Properties predicted by machine learning for possibly hypothetical materials (not simulated directly)

| Crystal | Space group | Method | Result |
|---|---|---|---|
| V3Ba2O8 | R-3m, #166 | ML-r²SCAN+U | valence-band separation Ev1 − Ev2 within the VBM spin channel 0.049 eV |
| VZn12Cd3Se16 | R3m, #160 | ML-r²SCAN and r²SCAN+rVV10 | index of refraction 2.54 |
| MoZn2Al3 | Pm, #6 | ML-r2SCAN | vibrational Helmholtz energy A_vib at 1000 K -336 meV/atom |
| NaLaS2 | R-3m | ML-r²SCAN+rVV10 and r²SCAN | electron Fröhlich coupling constant 2.17 |
| Ag(O2)F | Cmcm | ML-r2SCAN | spacing of the two lowest CBs 0.05 eV |
| Pd5Ir5Mo2 | Cmmm, #65 | ML-r2SCAN | log-log slope of magnetic moment versus volume 7.87 |
| CoZrSr | P4/nmm, #129 | ML-r2SCAN | reflectivity for light of wavelength 550 nm 47.1 % |
| PtNi2Ga | Cmcm, #63 | ML-r2SCAN | spectral extent of optical hyperbolicity 0.000 eV |
| LaGaGe2O7 | P21/c | ML-r²SCAN shifted to the HSE06 gap | ideal PCE at 0.5 μm absorber thickness (direct transitions only) 0.0 % |
| Ca2Sb2O7 | Imma, #74 | ML-r2SCAN | vibrational Helmholtz energy A_vib at 200 K 58.2 meV/atom |
| Sn2Pd9Sb | P4/mmm, #123 | ML-r2SCAN | spectral extent of optical hyperbolicity 0.000 eV |
| IrLa | Pm-3m, #221 | ML-r2SCAN | reflectivity for light of wavelength 650 nm 56.7 % |
| Ca3ScSn8 | R3m | ML-r2SCAN | ε2^inter(1.25 eV) 40.0 |
| Fm-3m VH2(110) on P-31m CaSb2O6(10-12) | - | ML-r²SCAN+rVV10 | potential step due to the interface dipole -0.88 eV |
| LiICl6 | R-3m, #166 | ML-r²SCAN+rVV10 shifted to the HSE06 gap | ordinary refractive index at 589 nm 2.62 |
| InLa2As4 | P-4m2, #115 | ML-r²SCAN+rVV10 | solar absorptance of an opaque sample 53.3 % |